Machine-learning estimates, not calculations

crystal & method & remark & W$_{sep}$ [J/m2] \\
\hline
tetragonal TaO$_2$(110)/cubic PbS(111) junction & ML-predicted r2SCAN+rVV10 & this method failed a lab check: work of separation & 0.6 \\